compound & space group & case & theory & ionization potential (IP) [eV] \\
\hline
monoclinic ZnBe$_2$Se$_3$(010) surface & Cc & from the bulk band edges & ML-r2SCAN & 6.0 \\